Values estimated by a neural network for possibly hypothetical materials (not simulated directly)

[ML-DFT (r2SCAN)] In₂Pd [P4/mmm, #123]: bulk resistivity at room temperature = 9.1 μΩ-cm
[ML-r2SCAN+rVV10] amorphous titanium tungsten oxide (Ti₀.₅₈W₀.₄₂O₂.₄₂) (remark: a learned potential made the glass): formation energy per atom = -2.76 eV/atom
[ML-r2SCAN with HSE06's shift] amorphous Ga66Te20Se14 (remark: a learned potential made the glass; this method failed a lab check): predicted optical band gap (Tauc) = 0.82 eV
[ML-DFT (r2SCAN)] Y₂RuRhGa [Imm2, #44]: shear modulus of elasticity = 36.8 GPa
[ML-DFT (r2SCAN)] Zr₃Ru–a-Al₂O₃ interface (remark: a learned potential made the glass): unrelaxed W_sep = 3.35 J/m²
[ML-DFT (r2SCAN)] HfPt on amorphous ZrO2 (remark: a learned potential made the glass; this method failed a lab check): metal gate effective work function = 3.76 eV
[ML-DFT (r2SCAN)] V₁₄SiO₃₇ [Cmc2₁, #36]: static dielectric constant ε_0 = 33.4
[ML-DFT (r2SCAN)] AlFe–a-HfSiO₄ interface, interfacial oxygen 4.5 nm⁻² (remark: a learned potential made the glass; this method failed a lab check): metal gate effective work function = 4.18 eV